ML estimates (not calculations).

Q: What does ML-r2SCAN give for the (010) surface plane of Bi2ZnZrO6 (Cc, #9)?
A: The VBM depth below vacuum is 5.99 eV.